Machine-learning estimates, not calculations

Calculations on orthorhombic FeAl₃Si₂(100) covered by orthorhombic Ag₃Sn(001) with estimated r2SCAN+rVV10 yield an interfacial work of separation of 1.75 J/m². With estimated r2SCAN+rVV10, we obtain for the Ag(001)/Nb₂O₅(100) (B-type pentoxide type) interface (remark: this method failed a lab check: a work of adhesion's change between two substrates) an interfacial work of separation of 0.87 J/m². With estimated r2SCAN+rVV10, we obtain for the Ir(111)/Si₃N₄(0001) (β-silicon nitride structure) interface (remark: this method failed its lab check) an interfacial work of separation of 2.88 J/m². Calculations on cubic ZrIr₃(111) covered by cubic YIr₂(111) with estimated r2SCAN+rVV10 yield an interfacial work of separation of 4.68 J/m². With estimated r2SCAN+rVV10, we obtain for P63/mmc Ti2AlN(0001) on P42/mnm MoO2(001) an interfacial work of separation of 4.3 J/m². With estimated r2SCAN+rVV10, we obtain for tetragonal Ba₃TiS₅(001) covered by cubic Nb(110) (remark: this method failed a lab check: work of separation) an interfacial work of separation of 1.3 J/m². Calculations on orthorhombic Ta₃N₅(001) covered by cubic CsBr(110) with estimated r2SCAN+rVV10 yield an interfacial work of separation of 0.58 J/m². Calculations on cubic Cu(110) covered by cubic LiGa(110) with estimated r2SCAN+rVV10 yield an interfacial work of separation of 2.65 J/m². Calculations on tetragonal Cr₅B₃(101) covered by hexagonal Sm(0001) with estimated r2SCAN+rVV10 yield an interfacial work of separation of 3.92 J/m². Calculations on cubic FeS₂(100) covered by tetragonal Ca₂ZnN₂(001) with estimated r2SCAN+rVV10 yield an interfacial work of separation of 0.84 J/m². With estimated r2SCAN+rVV10, we obtain for tetragonal CaZnF₄(112) covered by trigonal SnSe₂(0001) an interfacial work of separation of 0.3 J/m². With estimated r2SCAN+rVV10, we obtain for P4/nmm PbClF(001) on R3m BaTiO3(11-20) an interfacial work of separation of 0.47 J/m². With estimated r2SCAN+rVV10, we obtain for P43212 ZnP2(001) on Pca21 ZrO2(100) an interfacial work of separation of 0.93 J/m². Calculations on tetragonal PrOCl(001) covered by orthorhombic NiSb₂(101) with estimated r2SCAN+rVV10 (remark: this method failed a lab check: work of separation) yield an interfacial work of separation of 0.26 J/m². Calculations on the Be(0001)/WSi₂(110) (molybdenum disilicide type) interface with estimated r2SCAN+rVV10 (remark: this method has passed no lab check, and failed one on pairs that react) yield an interfacial work of separation of 2.89 J/m². With estimated r2SCAN+rVV10, we obtain for Pm-3m LaMg(110) on Fm-3m SrF2(110) (remark: this method failed a lab check: work of separation) an interfacial work of separation of 0.95 J/m².